ML-r²SCAN+rVV10 predicts that 58.9In2O3-28Nb2O5-13.1HfO2 glass (mol%) (remark: a learned potential made the glass) has a Young's modulus of 101 GPa. ML-r²SCAN+rVV10 predicts that 53ZrO2-42HfO2-5SiO2 glass (mol%) (remark: a learned potential made the glass) has a Young's modulus of 140 GPa.